# Approximate values from a learned model

## Sr2SiO4 in I4/mmm, (001) surface, from the bulk band edges
ML-HSE06 hybrid DFT results
E$_{vac}$ − E$_{VBM}$: 4.21 eV

## MgPdCl$_6$(01$\bar{1}$2) in #148, from the bulk band edges
ML-r2SCAN meta-GGA results
E$_{vac}$ − E$_{VBM}$: 8.28 eV

## Ca2TiS4 in Pbam, (211) surface, from the bulk band edges
ML-HSE06 hybrid DFT results
E$_{vac}$ − E$_{VBM}$: 5.51 eV

## Bi2Te3 in C2/m, (001) surface, from the bulk band edges
ML-r2SCAN+rVV10 results
E$_{vac}$ − E$_{VBM}$: 5.19 eV